Estimates for ideal, clean interfaces

We ran ML-predicted r²SCAN+rVV10 on P6₃/mmc Nb₄AlC₃ (0001)/Pm3̄m barium stannate (110) (remark: this method failed a lab check: work of separation) and found that its work of separation is 3.19 J/m². We ran ML-predicted r²SCAN+rVV10 on Pm3̄m YZn (110)/P2₁/m Nb₂Se₃ (101̄) and found that its work of separation is 1.91 J/m².